ML estimates for real and hypothetical materials (not simulated directly):

| formula | symmetry | system | method | remark | E(0/-) - E_VBM [eV] |
|---|---|---|---|---|---|
| cubic strontia | Fm3̄m | lithium substituting for strontium | ML-HSE06 | further charges may be stable | 0.57 |
| GaSb | P63mc | interstitial Sb | ML-r²SCAN with HSE06 band edges | further charges may be stable | 0.43 |
| rhombohedral Sc₃GaO₆ | R3̄ | nickel substituting for scandium | ML-r²SCAN with HSE06 band edges | further charges may be stable | 1.89 |
| trigonal Bi₄Al₂Se₉ | P3̄c1 | iron substituting for aluminum | ML-r²SCAN+rVV10 with HSE06 band edges | further charges may be stable | 0.37 |
| monoclinic SiSeS | C2/m | silver substituting for selenium | ML-r²SCAN+rVV10 with HSE06 band edges | further charges may be stable | 2.25 |
| tetragonal ordered GaAs₀.₅P₀.₅ | P4̄m2 | cobalt substituting for phosphorus | ML-DD-RSH-CAM | further charges may be stable | 0.39 |
| orthorhombic BaAg₂SnSe₄ | I222 | bromine substituting for selenium | ML-r²SCAN+rVV10 with HSE06 band edges | further charges may be stable | 0.31 |
| CsGeBO4 | P31m | Cs vacancy | ML-DD-RSH-CAM | further charges may be stable | 2.63 |